Machine-learning estimates, not calculations

At the surrogate HSE06 level, the nearest-neighbour pair of the Cu_C substitutional defect and the Cl_C substitutional defect in C (Fd-3m) shows a complex binding energy, Cl_C(+1) + Cu_C(-2) → Cl_C–Cu_C(-1) of 5.96 eV.
At the ML-estimated HSE06 level, C on O's site next to In on Hf's site in HfO2 (Pca21) (remark: shallow levels aren't counted) shows a transition level above valence band (+5/+3) of 2.56 eV.
According to ML-estimated HSE06, interstitial H next to an extra, interstitial Li atom in silicon has a reaction energy gain for H_i(-1) + Li_i(+1) → H_i–Li_i(0) of 1.09 eV.
According to ML-HSE06, an extra, interstitial N atom beside a Li atom occupying an Al site in alpha-Al2O3 (remark: shallow levels aren't counted) has a +2/+1 thermodynamic level below the CBM of 7.38 eV.
According to estimated HSE06, the Au_Si-Na_i pair in 4H-SiC has a complex binding energy, Au_Si(-1) + Na_i(+1) → Au_Si–Na_i(0) of 1.05 eV.
According to surrogate HSE06, a single Zn atom replacing Y directly beside S at a site normally held by O in bixbyite Y2O3 has a neutral-state association energy of 2.04 eV.
According to ML-HSE06, a nearest-neighbor pair of an O interstitial and Li substituting for La in hexagonal La2O3 (P-3m1) has an energy gain upon Li_La(-2) + O_i(0) → Li_La–O_i(-2) of 0.44 eV.
At the ML-HSE06 level, Ti on Mg's site next to interstitial Fe in rock-salt MgO (remark: shallow levels aren't counted) shows a +3/+2 level, VBM-referenced of 2.4 eV.
At the ML-HSE06 level, the Ti-on-Hf substitution immediately neighbouring substitutional K on the Si site in HfSiO4 (I41/amd) (remark: shallow levels aren't counted) shows an energy of the -3/-4 transition above the valence band top of 5.28 eV.
According to ML-HSE06, a complex of a Ce vacancy and a V_Ce vacancy in fluorite CeO2 has a defect-pair binding energy for v_Ce(-4) + v_Ce(-4) → v_Ce–v_Ce(-8) of -1.53 eV.
At the ML-estimated HSE06 level, F occupying one As site in the first coordination shell of the Co interstitial in zinc-blende GaAs (remark: shallow levels aren't counted) shows a thermodynamic charge transition level (+1/-1) from the valence band of 0.9 eV.
According to ML-predicted HSE06, substitutional P on the Si sublattice next to a Na interstitial in alpha-quartz SiO2 (P3221) has a neutral complex dissociation energy of 3.72 eV.